Estimates from a network trained on simulations for possibly hypothetical materials (not simulated directly).

Calculations on R-3c Ga2O3(0001) on P-3m1 SnS2(0001) with ML-r2SCAN+rVV10 with HSE06 band edges yield a valence offset (film less substrate) of 0.37 eV.
Calculations on CuNaSb(10-12) [P-6m2] with ML-r2SCAN meta-GGA yield a surface energy of 0.50 J/m².
With ML-r2SCAN meta-GGA, we obtain for AlFe2La2 [P4/mbm] (remark: without LO-TO splitting) a top optical phonon of 240 cm⁻¹.
Calculations on PdGe deposited on BeTe(110) with ML-r2SCAN meta-GGA yield an interface energy of 1.05 J/m².
Calculations on HfZr3Ru4 [Im-3m] with ML-r2SCAN meta-GGA yield an energy of formation of -0.76 eV per atom.
Calculations on thiospinel Zr2MgS4 with ML-r2SCAN meta-GGA yield a plasma frequency of 2.94 eV.
With ML-r2SCAN+D3, we obtain for amorphous Ge22Ga7S29Se42 (remark: a learned potential made the glass) an estimated gap without tail states of 1.85 eV.
Calculations on Zn3Mo2O9(001) (P2_1/m) on a CaMg2Sb2(0001) (P-3m1) substrate with ML-r2SCAN+rVV10 with HSE06 band edges yield a valence offset (film less substrate) of -3.57 eV.
With ML-HSEsol, we obtain for DyNbO4 [Pna21] (remark: 4f levels left out) an estimated band gap of 5.20 eV.
Calculations on Sr4BaO5 [I4/mmm] with ML-r2SCAN+rVV10 yield a shear modulus of 55 GPa.
With ML-r2SCAN meta-GGA, we obtain for NbAg3O4(110) [I-43m] (from the bulk band edges) an ionization potential of 5.39 eV.
With ML-r2SCAN+rVV10, we obtain for TiZr3Hf2O12(11-20) [P3m1] an ionization potential of 6.71 eV.
Calculations on In4ZnAu3Ba2 [P-4m2] with ML-DFT (PBEsol) yield an energy of formation of -0.54 eV per atom.
Calculations on a substitutional F impurity at the S site in platinum(II) sulfide [P4_2/mmc] (in the growth regime where the defect forms most readily) with ML-r2SCAN with HSE06 band edges (remark: further charges may be stable) yield a formation energy with Fermi level in mid gap of 1.33 eV.
Calculations on BaHCl3 [P-4] with ML-r2SCAN+rVV10 yield a hole mass of 3.04 m_e.
With ML-r2SCAN and r2SCAN+rVV10, we obtain for Y4Te2PoS4 [C2/m] an electronic permittivity of 7.24.